material=ZrCo1.96Rh0.04Sn (Fm-3m), property=ML-estimated lattice parameter a, value=6.63 Å

Working with TiFe$_3$Yb$_2$ (P4$_3$32)? Remember its ML-estimated lattice constant a is 7.71 Å.

MnSr$_2$FO$_2$ (P3$_1$21) has an ML-estimated a-axis lattice constant that is 4.07 Å.

Here we consider TmPt2Ge2 (I4/mmm), which has an ML-estimated lattice constant a of 4.02 Å.